ML estimates

Calculations on Mg$_3$Si$_4$ (#63) with ML-r²SCAN yield a g(E$_F$) of 0.285 per eV per atom. Calculations on Tm$_4$Rh$_7$Mg$_6$ (#229) with ML-r²SCAN yield a g(E$_F$) of 0.424 per eV per atom. Calculations on Sc$_2$ZnGe (#11) with ML-r²SCAN yield a g(E$_F$) of 0.71 per eV per atom. Calculations on Y$_5$Sb$_2$ (#15) with ML-r²SCAN+rVV10 yield a g(E$_F$) of 0.79 per eV per atom. With ML-r²SCAN, we obtain for Ti$_3$GaS (#65) a g(E$_F$) of 0.594 per eV per atom. With ML-r²SCAN, we obtain for In$_4$SnGe$_2$Pd$_4$ (#156) a g(E$_F$) of 0.345 per eV per atom. Calculations on Cu$_7$NiRh$_8$ (#12) with ML-r²SCAN yield a g(E$_F$) of 0.98 per eV per atom. Calculations on Ti$_4$Al$_3$Ag$_2$ (#7) with ML-r²SCAN yield a g(E$_F$) of 0.506 per eV per atom. With ML-r²SCAN, we obtain for LaNi9Zn2 (R-3m) a g(E$_F$) of 0.75 per eV per atom. Calculations on Sc4Mg3Ga (P4/mmm) with ML-r²SCAN yield a g(E$_F$) of 0.76 per eV per atom. Calculations on Sr8Y2Zn (C2/m) with ML-r²SCAN yield a g(E$_F$) of 0.83 per eV per atom. Calculations on NbCo$_{24}$As$_3$P$_2$ (#71) with ML-r²SCAN yield a g(E$_F$) of 0.660 per eV per atom. With ML-r²SCAN, we obtain for Sr2Ir3AuSi4 (P-4m2) a g(E$_F$) of 0.541 per eV per atom. With ML-r²SCAN+rVV10, we obtain for Ca5ZnPdSe3 (Cm) a g(E$_F$) of 0.269 per eV per atom. With ML-r²SCAN, we obtain for Y$_2$AgSi$_3$ (#62) a g(E$_F$) of 0.323 per eV per atom. Calculations on Ba$_5$Si$_2$Sb (#140) with ML-r²SCAN yield a g(E$_F$) of 0.0402 per eV per atom. With ML-r²SCAN, we obtain for Mn4Pt7Sn (P-1) a g(E$_F$) of 0.362 per eV per atom. With ML-r²SCAN, we obtain for Mg$_5$Pd$_2$Sb (#140) a g(E$_F$) of 0.341 per eV per atom. Calculations on RhAu$_2$Al$_2$ (#127) with ML-r²SCAN yield a g(E$_F$) of 0.264 per eV per atom. Calculations on Ba$_3$Co$_4$P$_4$ (#217) with ML-r²SCAN yield a g(E$_F$) of 0.390 per eV per atom. Calculations on Sc$_4$Ni$_2$ZnGa (#166) with ML-r²SCAN yield a g(E$_F$) of 0.613 per eV per atom. With ML-r²SCAN, we obtain for CaIrGe (P213) a g(E$_F$) of 0.602 per eV per atom. Calculations on Na$_5$Au$_{24}$ (#217) with ML-r²SCAN yield a g(E$_F$) of 0.201 per eV per atom. Calculations on CrNi2HPt4 (P63/mmc) with ML-r²SCAN yield a g(E$_F$) of 0.90 per eV per atom. With ML-r²SCAN, we obtain for Mg4AuAg3 (P4/mmm) a g(E$_F$) of 0.269 per eV per atom. With ML-r²SCAN, we obtain for Y5Se2S5 (C2/m) a g(E$_F$) of 0.115 per eV per atom. With ML-r²SCAN+rVV10, we obtain for RuSiTe4 (Pmn21) a g(E$_F$) of 0.181 per eV per atom. With ML-r²SCAN, we obtain for Hf$_5$Si$_4$ (#92) a g(E$_F$) of 0.498 per eV per atom. Calculations on ZrCoAs$_2$ (#129) with ML-r²SCAN yield a g(E$_F$) of 0.371 per eV per atom. Calculations on La$_3$AgZn$_3$ (#44) with ML-r²SCAN yield a g(E$_F$) of 0.89 per eV per atom. With ML-r²SCAN, we obtain for Sc$_5$Zn$_4$Sn (#160) a g(E$_F$) of 0.693 per eV per atom. Calculations on MnPt2Pd3 (P-3m1) with ML-r²SCAN yield a g(E$_F$) of 1.00 per eV per atom.